Estimates, from a fitted model

For each compound: ML-estimated lattice thermal conductivity [W/(m K)]; ML-estimated energy of formation [eV atom⁻¹]; ML-estimated T_m [K]
Ba5Al4Bi5 = 1.33, -0.68, 1237
Ba3Al2P4 = 1.48, -1.16, 1704
Ba₂Ag₃As₃S₈ = 0.56, -0.75, 971
RhAsS = 20.9, -0.73, 1635
VCo2Ge = 13.4, -0.32, 1647
Na₁.₉Cu₀.₁CO₃ = 1.37, -1.87, 985
Tb₅Ge₂Sb₂ = 2.32, -1.11, 1949
I-42d Ga0.26CuSn0.74Te2 = 1.90, -0.25, 856